Calculated results with some random noise added

[approximate r2SCAN] CaF2 (Fm-3m), Cl in interstitial configuration in charge state -1, fluorite-type (remark: In r2SCAN a form with the displaced host atom further from the guest, or the host further rearranged, lies up to 0.5 eV below the lowest compact form; The lowest form's or the saddle's largest moves, in the smaller cell and then in HSE06, add up to over 0.8 Å, so HSE06's value is less sure): migration barrier (in all three dimensions) = 0.42 eV
[approximate r2SCAN] Cu2O (Pn-3m), +1 state of Al_int, cuprite (remark: The r2SCAN search in the smaller supercell gave a path whose top lies 0.6 eV above this path's highest saddle in that same cell; r2SCAN's barrier changed by +0.35 eV from the smaller supercell to the larger, so it may not be converged in the cell's size; In r2SCAN a form with the displaced host atom further from the guest, or the host further rearranged, lies up to 0.2 eV below the lowest compact form): migration barrier (in all three dimensions) = 0.35 eV
[approximate r2SCAN] BN (F-43m), migration of interstitial Cr, zinc-blende, charge 0 (remark: At the highest saddle the closed shell isn't the lowest electronic state): migration enthalpy (in all three dimensions) = 4.37 eV
[approximate r2SCAN] 3C-SiC, 0 state of S on Si moving with a neighbouring V_Si, unpaired electrons: 2: diffusion barrier (in all three dimensions) = 4.73 eV